Machine-learning estimates, not calculations

Within estimated HSE, a defect pair of a C substitutional on O and a Si substitutional on Ge in alpha-quartz germanium dioxide is found to have a pairing energy ((C_O-Si_Ge) (q = +3) formed from C_O (q = +3) + Si_Ge (q = 0), positive = bound) of 0.44 eV.